RhTe/Ge(100) interface by ML-r2SCAN with HSE06 band edges (remark: this method failed a lab check) => n-type barrier height 0.65 eV
TiPdGe/AlGaN2(0001) interface by ML-r2SCAN with HSE06 band edges (remark: this method failed a lab check) => n-type barrier height 1.22 eV
Rh2Sb/H-terminated diamond(100) interface by ML-r2SCAN with HSE06 band edges (remark: this method failed a lab check) => n-type barrier height 4.91 eV
Pt2Si/GaN(000-1) interface by ML-r2SCAN with HSE06 band edges (remark: this method failed a lab check) => n-type barrier height 1.02 eV
TaB/SiGe(110) interface by ML-r2SCAN with HSE06 band edges (remark: this method failed a lab check) => n-type barrier height 0.63 eV
YCu5 on AlN(000-1) by ML-r2SCAN with HSE06 band edges (remark: this method failed a lab check) => n-type barrier height 2.39 eV
Ti2Pd3/ZnSe(110) interface by ML-r2SCAN with HSE06 band edges (remark: this method failed a lab check) => n-type barrier height 0.74 eV
ErSi/Ge(111) interface by ML-r2SCAN with HSE06 band edges (remark: this method failed a lab check; 4f levels left out) => n-type barrier height 0.46 eV
Ti5Te4/O-terminated diamond(100) interface by ML-r2SCAN with HSE06 band edges (remark: this method failed a lab check) => n-type barrier height 2.62 eV
Sm/AlGaN2(0001) interface by ML-r2SCAN with HSE06 band edges (remark: this method failed a lab check; 4f levels left out) => n-type barrier height 0.85 eV
Nb5Sb4/c-BN(001) interface by ML-r2SCAN with HSE06 band edges (remark: this method failed a lab check) => n-type barrier height 3.25 eV
MgAg/Si(110) interface by ML-r2SCAN with HSE06 band edges (remark: this method failed a lab check) => n-type barrier height 0.58 eV
VSn2/GaAs(100) interface by ML-r2SCAN with HSE06 band edges (remark: this method failed a lab check) => n-type barrier height 0.78 eV
ZrIr2/InAlP2(001) interface by ML-r2SCAN with HSE06 band edges (remark: this method failed a lab check) => n-type barrier height 0.90 eV
NbRh/Si(100) interface, with Ag segregation by ML-r2SCAN with HSE06 band edges (remark: this method failed a lab check) => n-type barrier height 0.53 eV
IrSn2 on Ga2AsP(110) by ML-r2SCAN with HSE06 band edges (remark: this method failed a lab check) => n-type barrier height 1.19 eV
SrSi/Ge(110) interface by ML-r2SCAN with HSE06 band edges (remark: this method failed a lab check) => n-type barrier height 0.59 eV
Hf2Ga3 on ZnTe(001) by ML-r2SCAN with HSE06 band edges (remark: this method failed a lab check) => n-type barrier height 1.27 eV
Er5Si3/AlN(000-1) interface by ML-r2SCAN with HSE06 band edges (remark: this method failed a lab check; 4f levels left out) => n-type barrier height 2.43 eV
VB/GaAs(110) interface by ML-r2SCAN with HSE06 band edges (remark: this method failed a lab check) => n-type barrier height 0.48 eV
V2C/AlAs(001) interface by ML-r2SCAN with HSE06 band edges (remark: this method failed a lab check) => n-type barrier height 0.82 eV
MgRh on diamond(110) by ML-r2SCAN with HSE06 band edges (remark: this method failed a lab check) => n-type barrier height 4.16 eV
CaPb3/AlN(0001) interface by ML-r2SCAN with HSE06 band edges (remark: this method failed a lab check) => n-type barrier height 2.27 eV
W5Si3/ZnS(001) interface by ML-r2SCAN with HSE06 band edges (remark: this method failed a lab check) => n-type barrier height 1.34 eV